Values estimated by a neural network for materials that may not exist.

We ran ML-r2SCAN+rVV10 shifted to the HSE06 gap on K2Na2SrGe2S6 (C2, No. 5) and found that its linear absorption coefficient (direct transitions, 589 nm) is 0.0 per μm.

We ran ML-r2SCAN+rVV10 shifted to the HSE06 gap on Ba4GeTe5 (I-4, No. 82) and found that its linear absorption coefficient (direct transitions, 589 nm) is 0.0 per μm.

We ran ML-r2SCAN+U shifted to the HSE06 gap on ScTi3InNiO11 (Cmm2) and found that its linear absorption coefficient (direct transitions, 589 nm) is 0.1 per μm.

We ran ML-r2SCAN+rVV10 shifted to the HSE06 gap on BaCdHfTe4 (Ama2, No. 40) and found that its linear absorption coefficient (direct transitions, 589 nm) is 0.2 per μm.

We ran ML-r2SCAN shifted to the HSE06 gap on CaSn3F12 (P1, No. 1) and found that its linear absorption coefficient (direct transitions, 589 nm) is 0.0 per μm.

When BaCuBSe3 (C2/m, No. 12) is calculated with ML-r2SCAN+rVV10 shifted to the HSE06 gap, the linear absorption coefficient (direct transitions, 589 nm) is 2.4 per μm.

We ran ML-r2SCAN shifted to the HSE06 gap on YPdF7 (P21) and found that its linear absorption coefficient (direct transitions, 589 nm) is 0.0 per μm.

When C9H10N2S (P-1, No. 2) is calculated with ML-r2SCAN+rVV10 shifted to the HSE06 gap, the linear absorption coefficient (direct transitions, 589 nm) is 0.0 per μm.

When Ca3MgCdO5 (Cm, No. 8) is calculated with ML-r2SCAN shifted to the HSE06 gap, the linear absorption coefficient (direct transitions, 589 nm) is 0.0 per μm.

When Ba2Ca2P2Se (I4/mmm, No. 139) is calculated with ML-r2SCAN+rVV10 shifted to the HSE06 gap, the linear absorption coefficient (direct transitions, 589 nm) is 9.7 per μm.

When Li2LaReN4 (Pmn21, No. 31) is calculated with ML-r2SCAN shifted to the HSE06 gap, the linear absorption coefficient (direct transitions, 589 nm) is 0.0 per μm.

When Cs2K4Mn4Br13Cl (I4/mcm) is calculated with ML-r2SCAN+U+rVV10 shifted to the HSE06 gap, the linear absorption coefficient (direct transitions, 589 nm) is 0.0 per μm.